amorphous Mo49Si46O5 at 2.418 g/cm³ | ML-r²SCAN+rVV10 (remark: a learned potential made the glass) | E_form: -0.09 eV atom⁻¹
Ba2NiGe2 (C2/m) | ML-r²SCAN | estimated E_gap: 0.00 eV
Cd₃Sc₂K₃BTe₉ (No. 28), neutral tellurium monovacancy, Te-rich | ML-r²SCAN | ΔEf: 2.06 eV
bilayer WO2Br2 | ML-r²SCAN+rVV10 (remark: this method failed a lab check) | work of separation W_sep: 0.236 J m-2
Hf₃Lu₂ (No. 67) | ML-r²SCAN | estimated E_gap: 0.00 eV
GeSb2S6 (P-1), (001) surface, from the bulk band edges | ML-r²SCAN | valence band maximum below the vacuum level: 6.02 eV
c-BN(001) with a ScIr₂ overlayer | ML-r²SCAN with HSE06 band edges (remark: this method failed a lab check) | n-type Schottky barrier height: 3.77 eV
Pt₃Sb electrode on a-Al₂O₃, with 4.5 O/nm² at the interface | ML-r²SCAN (remark: a learned potential made the glass; this method failed a lab check) | WF_eff: 5.86 eV
3C-SiC(100) with an IrSn overlayer | ML-r²SCAN with HSE06 band edges (remark: this method failed a lab check) | n-type Schottky barrier height: 0.75 eV
TiPdO₄ (No. 119) | ML-r²SCAN | formation energy from the elements: -1.79 eV atom⁻¹
NbRbO₂ (No. 194) | ML-r²SCAN | effective hole mass: 0.55 m₀
PtCuZn3 (C2/c) | ML-r²SCAN | plasma frequency: 6.77 eV
RbZn(BH4)3 (P63cm) | ML-r²SCAN | high-frequency relative permittivity: 2.29
Pt₂PdMn₃S₁₂ (No. 160) | ML-HSE06+D3 | estimated E_gap: 0.00 eV
MgP2O5 (C2), Mg and P on each other's sites, charge: 0 | ML-r²SCAN+U | formation energy of a close antisite pair: 2.84 eV
Sc2Bi5Mo3S8O12 (P-1) | ML-r²SCAN | estimated E_gap: 0.05 eV
amorphous Si72B18W10 at 2.215 g/cm³ | ML-r²SCAN (remark: a learned potential made the glass) | εs: 19.2
RuSi₂ (No. 64), (001) facet | ML-r²SCAN+D4 | valence band maximum below the vacuum level: 4.89 eV
NiMg₅Nd (No. 63) | ML-r²SCAN | formation energy from the elements: -0.13 eV atom⁻¹
Pd₃LaSi₂ (No. 194) | ML-r²SCAN | Drude plasma frequency calculated with r2SCAN: 4.90 eV
Bi(0001)/PdCoO₂(01−12) | ML-r²SCAN+rVV10 (remark: this method failed a lab check) | W_sep: 0.84 J m-2
HfMo2Al4 (I4/mmm) | ML-r²SCAN | formation energy from the elements: -0.38 eV atom⁻¹
Pb4ScNb3O13 (R3m) | ML-r²SCANh | formation energy from the elements: -2.45 eV atom⁻¹
Sn₂NbNiLa (No. 129) | ML-HSE06 | estimated E_gap: 0.00 eV